Estimated by a model fitted to DFT

formula, symmetry, system, functional, remark, result
monoclinic hafnia, P21/c, Li incorporated on the Hf sublattice neighboring Si incorporated on the O sublattice, ML-estimated HSE, shallow levels aren't counted, charge-state transition level (3+/+) referenced to the VBM 2.37 eV
α-Al2O3, R-3c, W on Al's site next to Y on Al's site, ML-predicted HSE, shallow levels aren't counted, charge-state transition level (2−/3−) referenced to the VBM 7.74 eV
wurtzite gallium nitride, P63mc, As incorporated on the Ga sublattice neighboring the N vacancy, ML-estimated HSE, shallow levels aren't counted, charge-state transition level (2+/+) referenced to the VBM 1.53 eV